Within ML-HSE06 + SOC, Si0.40625Ge0.59375/AlAs on Si0.84375Ge0.15625(001) (remark: this method failed a lab check) is found to have an electron barrier from the first layer into the second of -0.09 eV.